Compound, Symmetry, Method, Maximum Drude plasma frequency [eV]
Mg5Al2Bi6, Pbam, ML-r2SCAN+rVV10, 3.29
Hf2Zn2Ga, P4/mbm, ML-r2SCAN meta-GGA, 4.15